amorphous Co50Fe28B9P13 (at.%) | ML-DFT (r2SCAN) (remark: a learned potential made the glass; the modulus is about 15% above a fully relaxed glass's) | Young modulus 162 GPa